Output of a DFT surrogate for known or invented materials (not first-principles results).

Formula & Symmetry & Theory & Remark & Predicted least direct gap [eV] \\
\hline
Rb$_{2}$LiNdB$_{2}$O$_{6}$ & Pbcm, orthorhombic & ML-r²SCAN & 4f levels left out & 4.9 \\
YBiO$_{3}$ & C2/c, monoclinic & ML-r²SCAN & - & 3.6 \\
NbPb$_{2}$K$_{3}$Se$_{6}$ & C2/m, monoclinic & ML-r²SCAN+rVV10 & - & 0.7 \\
TiNiRb$_{2}$O$_{4}$ & Pca2$_{1}$, orthorhombic & ML-r²SCAN+U & - & 3.2 \\
AgThO(PO4) & C2/c & ML-HSE06 & - & 4.6 \\
MgSeO$_{4}$ & I4$_{1}$/a, tetragonal & ML-r²SCAN & - & 3.9 \\
ScTb$_{3}$S$_{6}$ & Ia-3, cubic & ML-HSE06 & 4f levels left out & 2.8 \\
Cu$_{2}$Mg$_{2}$Ca$_{3}$As$_{4}$ & C2/m, monoclinic & ML-r²SCAN+rVV10 & - & 0.7 \\
Mn$_{2}$SrF$_{10}$ & C2, monoclinic & ML-HSE06 & - & 4.4 \\
LaPb$_{6}$O$_{7}$Cl & C2/m, monoclinic & ML-HSE06 & - & 3.0 \\
W$_{3}$MnSr$_{3}$O$_{13}$ & Cmc2$_{1}$, orthorhombic & ML-r²SCAN+U & - & 2.2 \\
RbAlSe$_{2}$O$_{6}$ & Cc, monoclinic & ML-r²SCAN & - & 4.8 \\
ilmenite-type IrMgO$_{3}$ & - & ML-r²SCAN+U & - & 0.4 \\
CsZnSb2 & C2/c & ML-r²SCAN+rVV10 & - & 0.7 \\
PdAg$_{2}$I$_{8}$ & I4/m, tetragonal & ML-HSE06 & - & 1.1 \\
Pb$_{6}$Ti$_{2}$PrRbO$_{14}$ & P2$_{1}$/m, monoclinic & ML-r²SCAN & 4f levels left out & 1.7 \\
Sr$_{2}$GeO$_{5}$ & P2$_{1}$2$_{1}$2$_{1}$, orthorhombic & ML-HSE06 & - & 5.2 \\
ordered CsHgSn$_{0.5}$Si$_{5.5}$Sb$_{5}$P & P-1, triclinic & ML-HSE06 & - & 1.2 \\
LaBi$_{3}$Se$_{6}$ & P2$_{1}$, monoclinic & ML-r²SCAN & - & 1.3 \\
C$_{16}$H$_{14}$MnN$_{8}$ & P2$_{1}$/c, monoclinic & ML-r²SCAN+rVV10 & - & 2.0 \\
CrBaF$_{5}$ & P2$_{1}$2$_{1}$2$_{1}$, orthorhombic & ML-HSE06 & - & 5.9 \\
WFe$_{2}$Li$_{10}$Na$_{4}$O$_{13}$ & I-4, tetragonal & ML-r²SCAN+U & - & 3.4 \\
W$_{2}$MnLaO$_{8}$ & P2$_{1}$/c, monoclinic & ML-HSE06 & - & 1.9 \\
V$_{3}$TiPuCaO$_{11}$ & P-6, hexagonal & ML-HSE06 & - & 2.1 \\
CsNbC$_{2}$O$_{6}$ & I2$_{1}$2$_{1}$2$_{1}$, orthorhombic & ML-HSE06 & - & 4.4 \\
MgS(CO3)2 & P-1, triclinic & ML-r²SCAN+U & - & 4.8 \\
Zr$_{2}$TiO$_{6}$ & Pbcn, orthorhombic & ML-r²SCAN+U & - & 3.9 \\
Cs5NpSeCl4O6 & P-1 & ML-r²SCAN+rVV10 & - & 1.4 \\
FePSbO$_{6}$ & P4$_{2}$nm, tetragonal & ML-HSE06 & - & 1.6 \\
Fr2TcBr5I & I4mm & ML-HSE06 & - & 2.4 \\
AuBi$_{2}$YSe$_{3}$O$_{3}$ & Cc, monoclinic & ML-HSE06 & - & 1.3 \\
ZrZnAs$_{2}$Se$_{6}$ & P1, triclinic & ML-r²SCAN+rVV10 & - & 1.2 \\